{"formula": "Hf3FeC", "sg": "Cmcm, #63", "xc": "ML-DFT-r2SCAN", "plasma frequency [eV]": 2.15}
{"formula": "In12Fe3MoC2", "sg": "P-3m1", "xc": "ML-DFT-r2SCAN", "plasma frequency [eV]": 2.82}
{"formula": "Th3Al3Ag3Sn6W5", "sg": "P4mm, #99", "xc": "ML-DFT-r2SCAN", "plasma frequency [eV]": 2.58}
{"formula": "Y2AuAl4Ge2", "sg": "I4/mmm", "xc": "ML-DFT-r2SCAN", "plasma frequency [eV]": 3.95}
{"formula": "Zr4Au2In5", "sg": "P2/m, #10", "xc": "ML-DFT-r2SCAN", "plasma frequency [eV]": 2.73}
{"formula": "Sr10Zn3Ge10Au2", "sg": "P3m1, #156", "xc": "ML-DFT-r2SCAN", "plasma frequency [eV]": 1.91}
{"formula": "Mg4GaFeBi", "sg": "I-4m2, #119", "xc": "ML-r2SCAN+rVV10", "plasma frequency [eV]": 2.73}
{"formula": "V3W2Mo3", "sg": "Immm, #71", "xc": "ML-DFT-r2SCAN", "plasma frequency [eV]": 6.67}
{"formula": "Hf15Sc15Ge32Pt2", "sg": "Amm2, #38", "xc": "ML-DFT-r2SCAN", "plasma frequency [eV]": 2.59}
{"formula": "HfPtNAs", "sg": "P-3m1, #164", "xc": "ML-DFT-r2SCAN", "plasma frequency [eV]": 4.56}
{"formula": "AgHg7As16", "sg": "P1, #1", "xc": "ML-r2SCAN+rVV10", "plasma frequency [eV]": 1.81}
{"formula": "LaIr", "sg": "P63/mmc, #194", "xc": "ML-DFT-r2SCAN", "plasma frequency [eV]": 3.31}
{"formula": "Co4Rh", "sg": "I4/m", "xc": "ML-DFT-r2SCAN", "plasma frequency [eV]": 6.43}
{"formula": "Ca10SbPRh4Au4", "sg": "Cm", "xc": "ML-DFT-r2SCAN", "plasma frequency [eV]": 2.23}
{"formula": "Zr3Mn8Al", "sg": "P3m1", "xc": "ML-DFT-r2SCAN", "plasma frequency [eV]": 1.26}
{"formula": "LaMgIrGe2", "sg": "I-4m2, #119", "xc": "ML-DFT-r2SCAN", "plasma frequency [eV]": 3.37}